Approximate values: calculated results with some random noise added.

For Sn in place of Ge or Si at the interface of Si0.5Ge0.5 on Ge(001) (1.55×10¹⁴ per cm²) (remark: the alloy is an ordered stand-in), the energy at the substitutional site in the third Ge atomic layer relative to the main interface site at the approximate r²SCAN level of theory is about 0.02 eV.
For a system consisting of S in place of N at the interface of In0.25Ga0.75N on GaN(0001) (2.85×10¹⁴ per cm²), the approximate r²SCAN relative energy (N site in the 2nd atomic layer of GaN vs. main interface site) is about 0.26 eV.
In approximate r²SCAN, the dopant energy on the As sublattice deep inside In0.25Ga0.75As, relative to the primary interface site associated with S substituting for As at the In0.25Ga0.75As/GaAs(001) heterointerface (impurity sheet density 1.56×10¹⁴ cm⁻²) is about 0.00 eV.
With the approximate HSE06 functional, the energy of an interstitial in bulk GaAs relative to the main interface site for the AlAs/GaAs(001) heterojunction with an interfacial Cl interstitial (impurity sheet density 1.56×10¹⁴ cm⁻²) works out to about 0.4 eV.
As for Te in place of As at the interface of Al0.5Ga0.5As on GaAs(001) (1.56×10¹⁴ per cm²), the ΔE vs. main interface site (As site, GaAs atomic layer 1) with approximate HSE06 comes out at about 0.0 eV.
Approximate r²SCAN energy change on moving the dopant from the main interface site to the P site in the sixth atomic layer on the InP side for Te in place of As or P at the interface of In0.5Ga0.5As on InP(001) (1.43×10¹⁴ per cm²): about 0.1 eV.
